# Predictions of a model fitted to DFT for materials that may not exist (not simulated directly)

With ML-r²SCAN+rVV10 shifted to the HSE06 gap, we obtain for C₄H₆B₁₂Cs₂Cl₁₂N₂ (No. 12) a direct absorption at 589 nm of 0 per μm.
Calculations on AsCdCs₃O₂ (No. 59) with ML-r2SCAN meta-GGA yield a cohesive energy of 2.8 eV/atom.
Calculations on IrSe₃Y₄ (No. 65) with ML-r2SCAN meta-GGA yield a reflectance (dip in reflectance) of 21 %.
Calculations on Ba9Sr6Se8O12 (Pnna) with ML-r²SCAN+U shifted to the HSE06 gap yield a refractive index at 589 nm (along c) of 2.2.
With ML-r²SCAN+rVV10, we obtain for the Pt(111) [Fm-3m]/RuSi(100) [P2₁3] interface an interface dipole of 1.1 eV.
Calculations on Ga₇La₂Mg (No. 115) with ML-r2SCAN meta-GGA yield a colour CIELAB (L*) of 82.
Calculations on Au₂C₇InTa₁₀ (No. 31) with ML-r2SCAN meta-GGA yield an interband ε2 (0.5 eV) of 61.
Calculations on Ge₃Mn₅O₁₂ (No. 88) with ML-r2SCAN meta-GGA yield a cohesive energy of 5.0 eV/atom.